| compound | symmetry | functional | K0 [GPa] |
|---|---|---|---|
| Hf2CuIr | Cmcm | ML-DFT-r2SCAN | 168 |
| SrGe2P2 | P4_2mc | ML-r2SCAN+rVV10 | 57 |